Estimates, from a fitted model

# ML-estimated bandgap [eV]; ML-estimated bulk modulus B [GPa]; ML-estimated CTE [10⁻⁶/K]
Al0.05Ga0.95Br3, 4.28 9.6 27.7
Ge0.95Pb0.05Se2, 2.19 20.3 10.9
TlGaSe0.03S1.97, 2.74 33.5 11.6
Eu0.94Sr0.06TmCuSe3 (Cmcm), 1.77 52 12.8
AgCs2Se4Sn, 1.75 15.9 25.2
Cd0.01Zn0.99O, 3.18 140 4.3
CeO7P2Tl2, 2.94 53 13.4
Ga0.68In0.32As0.2Sb0.8, 0.49 58 6.5
Pd0.63Pt0.37Sn3S8 (R-3m, No. 166), 1.47 41.3 10.7
Gd0.9Ho0.1Bi2IO4, 2.06 72 13.9
Au3IIn2Se7, 1.24 27.9 14.4
Zn0.2Fe0.8F2, 5.15 102 11.7
Mg0.8Ca0.2Te (F-43m, No. 216), 3.28 37.0 7.0
Mg0.8Zn0.2F2, 10.32 100 11.0
Ga0.58Fe1.42O3, 2.25 206 9.5
CHo2O2S2, 2.95 87 10.7
H2O10Rb3Si3Y, 6.30 51 15.1
Ge0.72Sn0.28Te, 0.52 33.7 15.2
Cs2Se, 3.26 13.8 34.9
Cu0.5GePb1.75S3.88O0.12, 1.59 38.9 13.1
La1.08Sc0.92O3, 5.80 165 9.0
Y2S2.7I0.3, 2.82 66 11.8
GaN0.9Sb0.1, 1.86 169 4.4
Zn0.2958Hg0.6902S0.755As0.259, 1.65 45.0 14.8